Estimated by a model fitted to DFT

Within ML-predicted r2SCAN+rVV10, an Au(001) coating on Ti-terminated Ti$_3$SiC$_2$(0001) (remark: this method has passed no lab check, and failed one on pairs that react) is found to have an interfacial work of separation of 4.57 J/m2.
Within ML-predicted r2SCAN+rVV10, B$_{13}$C$_2$(01-12) on top of Al$_4$C$_3$(0001) (remark: this method failed a lab check: work of separation) is found to have an interfacial work of separation of 2.16 J/m2.
Within ML-predicted r2SCAN+rVV10, PdTe(10-10) on top of Cu$_2$GeTe$_3$(010) is found to have an interfacial work of separation of 0.91 J/m2.
Within ML-predicted r2SCAN+rVV10, TaTe$_4$(110) on top of CdF$_2$(111) (remark: this method failed a lab check: work of separation) is found to have an interfacial work of separation of 0.31 J/m2.
W$_2$C(101) on top of SrS(100) was studied in ML-predicted r2SCAN+rVV10 (remark: this method failed a lab check: work of separation), where its interfacial work of separation equals 1.23 J/m2.
RhTe(10-10) on top of hexagonal MoS$_2$(0001) was studied in ML-predicted r2SCAN+rVV10 (remark: this method failed a lab check: work of separation), where its interfacial work of separation equals 0.3 J/m2.
Within ML-predicted r2SCAN+rVV10, CaSe(100) on top of MgSe$_2$(100) is found to have an interfacial work of separation of 0.37 J/m2.
tetragonal YSi$_2$(001) on top of Sb$_2$Se$_3$(100) was studied in ML-predicted r2SCAN+rVV10 (remark: this method failed a lab check: work of separation), where its interfacial work of separation equals 0.52 J/m2.
Within ML-predicted r2SCAN+rVV10, Im-3m Na(110) on I-42d ZnGeAs2(110) (remark: this method failed a lab check: work of separation) is found to have an interfacial work of separation of 1.29 J/m2.
HfIr$_3$(100) on top of Sr$_2$Si(001) was studied in ML-predicted r2SCAN+rVV10 (remark: this method failed a lab check: work of separation), where its interfacial work of separation equals 3.27 J/m2.
MoN(10-11) on top of ZrRh$_3$(110) was studied in ML-predicted r2SCAN+rVV10, where its interfacial work of separation equals 3.77 J/m2.
Within ML-predicted r2SCAN+rVV10, La$_2$Zr$_2$O$_7$(110) on top of GeSe(001) is found to have an interfacial work of separation of 0.62 J/m2.